ML estimates for known or invented materials (not simulated directly):

crystal & method & remark & energy of formation (E_form) [eV per atom] \\
\hline
glassy As37S49Sb10Si4 & ML-r²SCAN+D3 & a learned potential made the glass & -0.13 \\
glassy SiO2-SrO (27 mol% SrO, balance SiO2) & ML-DFT (r2SCAN) & a learned potential made the glass & -3.03 \\
amorphous Si81Ta19 oxynitride with 30% N & ML-DFT (r2SCAN) & a learned potential made the glass & -2.25 \\
glassy Ga16Ge6Se38Si29Te11 & ML-r²SCAN+D3 & a learned potential made the glass & -0.25 \\
glassy La2O3-SiO2-Ta2O5-Al2O3 (28.7 mol% La2O3, 20.2 mol% Ta2O5 and 6.2 mol% Al2O3, balance SiO2) & ML-DFT (r2SCAN) & a learned potential made the glass & -3.28 \\
glassy Si25.8Ti4.7Y3.4O66.1 & ML-DFT (r2SCAN) & a learned potential made the glass & -3.03 \\
glassy Ge0.78Y0.19Ti0.03O1.905 & ML-DFT (r2SCAN) & a learned potential made the glass & -2.39 \\
glassy Ge53Se47 & ML-r²SCAN+D3 & a learned potential made the glass & -0.09 \\